Machine-learning estimates for possibly hypothetical materials:

Calculations on the Cu3Nb3Pt3Sn7 (001) surface in Cm with ML-DFT (r2SCAN) yield an E_vac − EF of 4.52 eV.

With ML-r2SCAN+rVV10, we obtain for the (201) surface of In2Sn7Te10 in P4/mmm an E_vac − EF of 4.54 eV.

Calculations on the Ga4La2RhTi3 (001) surface in Fddd with ML-DFT (r2SCAN) yield an E_vac − EF of 2.90 eV.

With ML-DFT (r2SCAN), we obtain for the (100) surface of K4(O2)6Br in Im-3 an E_vac − EF of 4.14 eV.

Calculations on the Ni2Pt5Th (100) surface in Immm with ML-DFT (r2SCAN) yield an E_vac − EF of 4.61 eV.

Calculations on the Cu3Ru2Sr3 (131) surface in Cmcm with ML-r2SCAN+rVV10 yield an E_vac − EF of 2.92 eV.

With ML-DFT (r2SCAN), we obtain for the Au2CaFe2 (110) surface in I4/mmm an E_vac − EF of 3.78 eV.

With ML-DFT (r2SCAN), we obtain for the BZnZr2 (01-12) surface in P-3m1 an E_vac − EF of 3.56 eV.

With ML-DFT (r2SCAN), we obtain for the Ru3SnTc2 (110) surface in Pmmm an E_vac − EF of 4.58 eV.

With ML-DFT (r2SCAN), we obtain for the InSiSr4 (11-1) surface in C2/c an E_vac − EF of 2.61 eV.

With ML-r2SCAN+rVV10, we obtain for the N2OTe3 (10-1) surface in C2/m an E_vac − EF of 4.68 eV.

With ML-DFT (r2SCAN), we obtain for the Cr2Hf4LaNiRh2 (10-10) surface in P3m1 an E_vac − EF of 3.37 eV.

With ML-DFT (r2SCAN), we obtain for the C4N5Nb5Sc4 (001) surface in Pmm2 an E_vac − EF of 2.80 eV.

Calculations on the Hf2Pt3Re (20-21) surface in P6_3/mmc with ML-DFT (r2SCAN) yield an E_vac − EF of 4.34 eV.

Calculations on the FeNi3V5 (221) surface in Cmcm with ML-DFT (r2SCAN) yield an E_vac − EF of 4.49 eV.

Calculations on the COsRe2 (11-20) surface in P-6m2 with ML-DFT (r2SCAN) yield an E_vac − EF of 4.82 eV.

With ML-r2SCAN+rVV10, we obtain for the GePd5 (110) surface in C2/m an E_vac − EF of 4.92 eV.

Calculations on the Ni3Rh9Zr28 (100) surface in P-42m with ML-DFT (r2SCAN) yield an E_vac − EF of 3.58 eV.

Calculations on the ScSi2 (331) surface in Fd-3m with ML-r2SCAN+rVV10 yield an E_vac − EF of 4.14 eV.

With ML-DFT-PBEsol, we obtain for the (210) surface of Sc3AlN in Pm-3m an E_vac − EF of 3.36 eV.

With ML-DFT (r2SCAN), we obtain for the (001) surface of Mn4Ir10ZnGe in P2/m an E_vac − EF of 4.81 eV.

Calculations on the AlIrO6Rh (10-12) surface in P-31c with ML-DFT (r2SCAN) yield an E_vac − EF of 6.39 eV.

With ML-DFT (r2SCAN), we obtain for the N2Ta6W (20-21) surface in P-31m an E_vac − EF of 3.80 eV.

With ML-DFT (r2SCAN), we obtain for the Ba2Pd3Si3 (010) surface in Immm an E_vac − EF of 3.17 eV.